Properties predicted by machine learning for materials that may not exist (not simulated directly)

Compound, Symmetry, Theory, Estimated band gap [eV]
ScYF6, "Fm-3m, no. 225", ML-r2SCAN, 7.62
Sc2Al, "Pnma, no. 62", ML-r2SCAN, 0.00
SrHfWN4, P21/m, ML-r2SCAN, 2.33
Y4Ga2Te, "I-42d, no. 122", ML-r2SCAN, 0.00
ordered MgTe0.25S0.75, "R3m, no. 160", ML-r2SCAN, 1.65
Pb2TeCl2, "P-3m1, no. 164", ML-r2SCAN+rVV10, 1.87
Ti10AlGa3Re2Si6, Cm, ML-r2SCAN, 0.00
Mn9Si2Al8, "Immm, no. 71", ML-r2SCAN, 0.00